Surrogate-model predictions for real and hypothetical materials (not calculations)

| formula | symmetry | system | functional | remark | result |
|---|---|---|---|---|---|
| amorphous iron-tungsten-phosphorus (75 at.% Fe, 4 at.% W and 21 at.% P) | - | - | ML-DFT (r2SCAN) | a learned potential made the glass | ΔE_f -0.1 eV/atom |
| Re3Ta on a-ZrO2 | - | - | ML-DFT (r2SCAN) | a learned potential made the glass; this method failed a lab check | EWF 4.1 eV |
| Pnma LaInO3(001) on Pbcn AlTaO4(010) | - | - | ML-r2SCAN+rVV10 | this method failed a lab check | work of separation per unit area 1.9 J/m² |
| single-layer GaS/Y(10-10) | - | - | ML-r2SCAN+rVV10 with HSE06 band edges | this method failed a lab check | electron injection barrier 1.7 eV |
| Na(110) on a GaSnSi(0001) (R-3m) substrate | - | - | ML-r2SCAN+rVV10 | this method failed a lab check | work of separation per unit area 1.1 J/m² |
| Ag | P63/mmc | dilute Zn solute | ML-DFT (r2SCAN) | - | impurity solution energy relative to its pure element -0.1 eV |
| cubic Ba3Zn5In2O11 | F-43m, no. 216 | - | ML-DFT (r2SCAN) | - | shear modulus 45 GPa |
| LaIn3Te6 | P4/ncc | (112) surface, from the bulk band edges | ML-hybrid DFT (HSE06) | - | VBM depth below vacuum 5.7 eV |
| rhombohedral bismuth | R-3m, no. 166 | Sb at infinite dilution | ML-r2SCAN+rVV10 | - | impurity solution energy relative to its pure element 0.1 eV |
| cubic Zn9GaNi3Rh3 | Pm-3m, no. 221 | (111) facet | ML-RPBE | - | N adsorption energy (RPBE) 0.8 eV |
| non-crystalline Si26B6.8P1.4O65.8 | - | - | ML-r2SCAN with HSE06's shift | a learned potential made the glass; this method failed a lab check | predicted E_Tauc 8.2 eV |
| BAs(111)A/CaGeN2(100) heterointerface | - | - | ML-r2SCAN+rVV10 with HSE06 band edges | - | barrier height for holes going from the film to the substrate 1.9 eV |
| tetragonal BaCdO2 | I-42d, no. 122 | - | ML-DFT (r2SCAN) | - | predicted bandgap energy 1.6 eV |
| AgAu3 | Cmmm | - | ML-r2SCAN, quasi-harmonic to first order | - | mean linear thermal expansion coefficient at 300 K from r2SCAN 19 10⁻⁶/K |
| hexagonal Rh3Tc3MnB3 | P63mc, no. 186 | - | ML-DFT (r2SCAN) | - | bulk modulus K 264 GPa |
| cubic Ba2RuH6 | Fm-3m, no. 225 | (111) facet, from the bulk band edges | ML-DFT (r2SCAN) | - | VBM depth below vacuum 2.9 eV |
| monoclinic BaNbReO7 | P21, no. 4 | V_O, growth conditions giving the lowest defect formation energy | ML-r2SCAN with HSE06 band edges | further charges may be stable | defect formation energy with E_F halfway between the VBM and CBM -0.3 eV |
| amorphous SiO2/HfO2 stack with an oxide layer whose cations are 75% lithium and 25% dysprosium | - | - | ML-DFT (r2SCAN) | a learned potential made the glass; this method failed a lab check; the HfO2 is largely crystalline | V_th shift -0.76 V |
| rhombohedral NpTeO6 | R-3, no. 148 | (41-50) facet | ML-r2SCAN+U | - | VBM depth below vacuum 7.2 eV |
| bilayer CaCl2O4 | - | - | ML-r2SCAN+rVV10 | this method failed a lab check | separation energy per unit area 0.31 J/m² |
| Pt6Sn5 | C2/c | - | ML-r2SCAN, quasi-harmonic to first order | - | mean linear thermal expansion coefficient at 300 K from r2SCAN 11 10⁻⁶/K |
| Pmmn Cu3Ge(001) on F-43m CuI(100) | - | - | ML-r2SCAN+rVV10 with HSE06 band edges | this method failed a lab check | electron injection barrier 2.0 eV |
| amorphous Y71Nb12Ti11N6 oxide | - | - | ML-r2SCAN+rVV10 | a learned potential made the glass | modulus of elasticity 114 GPa |
| triclinic Nd3CaO6 | P-1, no. 2 | - | ML-r2SCAN+U | without LO-TO splitting | highest Γ-point phonon frequency 591 cm⁻¹ |